Estimated by a model fitted to DFT

| formula | symmetry | case | theory | result |
|---|---|---|---|---|
| 4H-SiC | P63mc | Cl on the C site paired with vanadium on the C site | ML-HSE06 hybrid DFT | binding energy E_b for p-type limit, E_F = E_v (> 0 is attractive) -1.06 eV |
| anatase TiO2 | - | (In_Ti–Mn_Ti) defect complex | ML-predicted HSE06 hybrid DFT | binding energy E_b for (In_Ti–Mn_Ti)[+] formed from In_Ti[−] + Mn_Ti[2+] (> 0 is attractive) 0.27 eV |
| alpha-quartz GeO2 | P3121 | (As_Ge–Li_Ge) defect complex | ML-HSE06 hybrid DFT | binding energy E_b for (As_Ge–Li_Ge)[0] formed from As_Ge[+] + Li_Ge[−] (> 0 is attractive) 1.44 eV |
| α-Al2O3 | - | (Sr_Al–Sr_Al) defect complex | surrogate HSE06 hybrid DFT | binding energy E_b for (Sr_Al–Sr_Al)[0] formed from Sr_Al[0] + Sr_Al[0] (> 0 is attractive) 1.01 eV |
| monoclinic HfZrO4 | Pc | (Ca_Zr–Y_Zr) defect complex, long-range-ordered alloy | estimated HSE06 hybrid DFT | binding energy E_b for neutral pair from neutral constituents (> 0 is attractive) 0.6 eV |
| alpha-quartz SiO2 | - | Be on the Si site paired with the vanadium interstitial | ML-predicted HSE06 hybrid DFT | binding energy E_b for (Be_Si–vanadium_i)[2+] formed from Be_Si[0] + vanadium_i[2+] (> 0 is attractive) 2.89 eV |
| ferroelectric orthorhombic HfO2 | - | (Ta_Hf–Co_i) defect complex | estimated HSE06 hybrid DFT | binding energy E_b for (Ta_Hf–Co_i)[4+] formed from Ta_Hf[+] + Co_i[3+] (> 0 is attractive) -0.3 eV |
| zinc blende SiGe | F-43m | (N_Ge–P_Ge) defect complex, long-range-ordered alloy | ML-predicted HSE06 hybrid DFT | binding energy E_b for neutral pair from neutral constituents (> 0 is attractive) 0.98 eV |
| tetragonal SrTiO3 | - | (Re_Sr–F_i) defect complex | ML-predicted HSE06 hybrid DFT | binding energy E_b for (Re_Sr–F_i)[2+] formed from Re_Sr[3+] + F_i[−] (> 0 is attractive) 0.33 eV |
| Ge | - | (Ag_Ge–Al_Ge) defect complex | estimated HSE06 hybrid DFT | binding energy E_b for (Ag_Ge–Al_Ge)[2−] formed from Ag_Ge[−] + Al_Ge[−] (> 0 is attractive) 0.2 eV |
| ZnO | - | (Ca_Zn–C_i) defect complex | surrogate HSE06 hybrid DFT | binding energy E_b for (Ca_Zn–C_i)[0] formed from Ca_Zn[0] + C_i[0] (> 0 is attractive) 0.23 eV |
| bixbyite Y2O3 | - | (In_Y–S_O) defect complex | ML-predicted HSE06 hybrid DFT | binding energy E_b for (In_Y–S_O)[0] formed from In_Y[0] + S_O[0] (> 0 is attractive) 0.77 eV |
| hexagonal La2O3 | - | (C_O–K_i) defect complex | estimated HSE06 hybrid DFT | binding energy E_b for neutral pair from neutral constituents (> 0 is attractive) 2.52 eV |
| GaN | - | (Ba_Ga–Sc_Ga) defect complex | ML-estimated HSE06 hybrid DFT | binding energy E_b for (Ba_Ga–Sc_Ga)[+] formed from Ba_Ga[+] + Sc_Ga[0] (> 0 is attractive) 0.18 eV |
| InP | - | (B_In–Vac_P) defect complex | surrogate HSE06 hybrid DFT | binding energy E_b for neutral pair from neutral constituents (> 0 is attractive) 0.25 eV |
| monoclinic Ga2O3 | - | (Ga_i–Mn_i) defect complex | surrogate HSE06 hybrid DFT | binding energy E_b for (Ga_i–Mn_i)[5+] formed from Ga_i[3+] + Mn_i[2+] (> 0 is attractive) -1.46 eV |
| cubic C | Fd-3m | (B_C–Co_i) defect complex | surrogate HSE06 hybrid DFT | binding energy E_b for (B_C–Co_i)[0] formed from B_C[−] + Co_i[+] (> 0 is attractive) 1.43 eV |
| 2H-WS2 | P63/mmc | (In_W–Mo_W) defect complex | ML-predicted HSE06 hybrid DFT | binding energy E_b for neutral pair from neutral constituents (> 0 is attractive) -0.15 eV |
| GaAs | - | (C_As–Cd_Ga) defect complex | surrogate HSE06 hybrid DFT | binding energy E_b for (C_As–Cd_Ga)[2−] formed from C_As[−] + Cd_Ga[−] (> 0 is attractive) -0.25 eV |
| GaP | - | (Sb_Ga–H_i) defect complex | ML-estimated HSE06 hybrid DFT | binding energy E_b for neutral pair from neutral constituents (> 0 is attractive) 0.92 eV |
| baddeleyite (ZrO2) | - | (Nb_Zr–Ta_Zr) defect complex | ML-HSE06 hybrid DFT | binding energy E_b for n-type limit, E_F = E_c (> 0 is attractive) 0.09 eV |
| AlN | - | (K_i–N_i) defect complex | ML-predicted HSE06 hybrid DFT | binding energy E_b for (K_i–N_i)[0] formed from K_i[+] + N_i[−] (> 0 is attractive) 1.23 eV |
| MgO | - | (Ge_Mg–Zn_Mg) defect complex | ML-HSE06 hybrid DFT | binding energy E_b for p-type limit, E_F = E_v (> 0 is attractive) -0.71 eV |
| cubic Sc2O3 | Ia-3 | (B_Sc–C_O) defect complex | ML-predicted HSE06 hybrid DFT | binding energy E_b for (B_Sc–C_O)[6+] formed from B_Sc[0] + C_O[6+] (> 0 is attractive) 2.66 eV |
| CdTe | - | (Si_Cd–Te_Cd) defect complex | ML-HSE06 hybrid DFT | binding energy E_b for n-type limit, E_F = E_c (> 0 is attractive) 0.3 eV |
| orthorhombic Si2N2O | Cmc21 | (Te_O–H_i) defect complex | ML-predicted HSE06 hybrid DFT | binding energy E_b for p-type limit, E_F = E_v (> 0 is attractive) -0.82 eV |
| 2H-WSe2 | - | (Nb_W–Sc_W) defect complex | estimated HSE06 hybrid DFT | binding energy E_b for (Nb_W–Sc_W)[3−] formed from Nb_W[−] + Sc_W[2−] (> 0 is attractive) -0.95 eV |
| hafnon (HfSiO4) | - | (As_Si–Mg_Hf) defect complex | estimated HSE06 hybrid DFT | binding energy E_b for neutral pair from neutral constituents (> 0 is attractive) 4.95 eV |
| 2H-MoS2 | P63/mmc | Mn on Mo's site next to interstitial H | surrogate HSE06 hybrid DFT | binding energy E_b for E_F = E_v + E_g/2 (> 0 is attractive) 0.73 eV |
| β-Si3N4 | - | (Be_i–O_i) defect complex | ML-predicted HSE06 hybrid DFT | binding energy E_b for neutral pair from neutral constituents (> 0 is attractive) 5.63 eV |
| h-BN | P63/mmc | N on B's site next to Ti on B's site | ML-estimated HSE06 hybrid DFT | binding energy E_b for neutral pair from neutral constituents (> 0 is attractive) 1.22 eV |
| cuprite Cu2O | - | (Mg_Cu–Cr_i) defect complex | ML-HSE06 hybrid DFT | binding energy E_b for (Mg_Cu–Cr_i)[+] formed from Mg_Cu[+] + Cr_i[0] (> 0 is attractive) 0.79 eV |